README: all listed values are machine-learned estimates of what the stated method would give and should not be cited as calculations or measurements. Some random noise has been added.

Density functional theory with surrogate HSE06 puts the neutral complex binding energy for Te on the As sublattice paired with the La_Al substitutional defect at nearest-neighbour distance in zinc-blende AlAs at about 1.0 eV.
In the surrogate r2SCAN description of an interface between Ni3Sb and Si(111) containing the Al_Si substitutional defect (remark: an idealized interface), the interfacial segregation energy is -1.10 eV.
According to surrogate HSE06, the binding energy (drop in energy from two distant neutral defects to one neutral pair) for SiGe (F-43m) containing an extra Hf atom between lattice sites and Zr at a site normally held by Si as nearest neighbours equals 2.0 eV.
For a system consisting of the Mo-on-Sr substitution immediately neighbouring the Ru-on-Ti substitution in SrTiO3 (I4/mcm), the surrogate HSE06 binding energy (drop in energy from two distant neutral defects to one neutral pair) is about 3.1 eV.
[surrogate r2SCAN] The segregation energy (minimum dopant energy over interface sites minus its energy within the semiconductor) for interstitial Ni at the interface of Ge(110) with an overlayer of V3Pd (remark: an idealized interface) is -1.42 eV.
The surrogate r2SCAN data give the segregation energy (dopant energy at the best interface site minus that inside the semiconductor) for an extra Al atom between lattice sites sitting between the YSb film and the Ge(001) surface (remark: an idealized interface) as -2.0 eV.
The surrogate HSE06 incremental binding energy (separate cluster and interstitial minus the combined complex, all neutral) for a vacancy whose nearest neighbours include two Zn in germanium with an interstitial Fe atom attached is about 2.4 eV.
The predicted binding energy (drop in energy from two distant neutral defects to one neutral pair) for the Pt interstitial as a nearest neighbour of the B_i defect in SiGe (F-43m), using surrogate HSE06, is 1.6 eV.
The pairing energy (isolated neutral defects minus neutral pair, positive if bound) that surrogate HSE06 assigns to a single La atom replacing Ga with the H-on-P substitution as its nearest neighbour in zinc-blende GaP is 2.0 eV.
Based on surrogate r2SCAN, the dopant segregation energy (best interface site relative to the semiconductor interior, negative if the interface is preferred) for the Gd5Si3 (relaxed from COD 1533596)/Ge(111) interface with the C_Ge substitutional defect (remark: an idealized interface) is estimated at -1.3 eV.
Evaluating the binding energy (energy released when two neutral defects form a neutral pair) for the nearest-neighbour pair of substitutional Hf and a single Te atom replacing Ge in germanium with surrogate HSE06 gives 1.6 eV.
For a system consisting of a film of Sn(100) on NbO(110) (niobium monoxide structure) with 6.7e14 atoms/cm² of H at the interface (remark: this method has passed no lab check, and failed one on pairs that react), the surrogate r2SCAN+rVV10 impurity-modified work of separation is about 1.1 J/m2.
The surrogate r2SCAN functional places the relaxed work of separation (impurity left on the energetically preferred surface) for Tl(0001) bonded to rhombohedral MoB2-type MoB2(01-12) with Cl at 9.3 atoms per nm² in between (remark: not checked against measurements) at 0.72 J/m2.
[surrogate HSE06] The neutral-pair binding energy for the V_W defect with substitutional Bi on the S site as its nearest neighbour in monolayer WS2 is about 1.7 eV.
The surrogate HSE06 result for the pairing energy (isolated neutral defects minus neutral pair, positive if bound) of substitutional Pd on the Si site adjacent to substitutional Au on the Si site in SiGe, ordered as zinc blende (the real alloy is random) is 0.4 eV.
Property: overall binding energy; system: the vacancy-centred Sb3CV cluster in Si (remark: all defects neutral); surrogate HSE06 value: 5.45 eV.
Here the interfacial work of separation (both surfaces relaxed, impurity retained by the one that binds it more strongly) for the interface between Cr(110) and MnP-type NiGe(011) containing F at 11.2 atoms per nm² (remark: this method has passed no lab check, and failed one on pairs that react) is given by surrogate r2SCAN+rVV10 as 0.3 J/m2.
